Neural-network predictions for materials that may not exist.

ML-r2SCAN meta-GGA run on amorphous Al52Si44Sr4 oxide (remark: a learned potential made the glass) finished: ΔE_f = -3.03 eV atom⁻¹
ML-r2SCAN meta-GGA run on amorphous Y55Si24Al21 oxide (remark: a learned potential made the glass) finished: ΔE_f = -3.46 eV atom⁻¹
ML-r²SCAN+D3 run on amorphous Si10Ga16S74 (remark: a learned potential made the glass) finished: ΔE_f = -0.38 eV atom⁻¹
ML-r2SCAN meta-GGA run on 75.1TiO2–23.4SiO2–1.5La2O3 glass (mol%) (remark: a learned potential made the glass) finished: ΔE_f = -2.90 eV atom⁻¹
ML-r²SCAN+D3 run on As39S3Se42Te16 glass (remark: a learned potential made the glass) finished: ΔE_f = 0.02 eV atom⁻¹
ML-r2SCAN meta-GGA run on 52.7Y2O3–47.3SiO2 glass (mol%) (remark: a learned potential made the glass) finished: ΔE_f = -3.47 eV atom⁻¹
ML-r²SCAN+D3 run on As26Sb41Si7Te26 glass (remark: a learned potential made the glass) finished: ΔE_f = 0.06 eV atom⁻¹
ML-r2SCAN meta-GGA run on amorphous Ge57Al43 oxide (remark: a learned potential made the glass) finished: ΔE_f = -2.50 eV atom⁻¹